ML-r2SCAN+rVV10 predicts that Os(0001) on a PdCoO2(01−11) substrate (remark: this method failed a lab check) has an ideal work of separation (W_sep) of 2.79 J m⁻².